Within ML-r2SCAN+rVV10 with HSE06 band edges, CuPd(110) on MgF2(110) (rutile structure) is found to have an n-SBH of 3.24 eV. Within ML-r2SCAN+rVV10 with HSE06 band edges, a film of AgMg(110) on AlF3(11−20) is found to have an n-SBH of 1.82 eV. a film of Co(0001) on Bi2O3(010) was studied in ML-r2SCAN+rVV10 with HSE06 band edges, where its n-SBH equals 1.15 eV. Within ML-r2SCAN+rVV10 with HSE06 band edges, a film of Mo(110) on La2SiO5(−101) is found to have an n-SBH of 2.23 eV. Within ML-r2SCAN+rVV10 with HSE06 band edges, a film of K(110) on BeAl2O4(101) is found to have an n-SBH of 3.40 eV. a film of In(101) on SnO2(110) was studied in ML-r2SCAN+rVV10 with HSE06 band edges, where its n-SBH equals -0.49 eV. Within ML-r2SCAN+rVV10 with HSE06 band edges, a film of Be(0001) on SrMoO4(112) is found to have an n-SBH of 1.04 eV. Within ML-r2SCAN+rVV10 with HSE06 band edges, a film of Ir(111) on GaN(10−10) is found to have an n-SBH of 1.67 eV.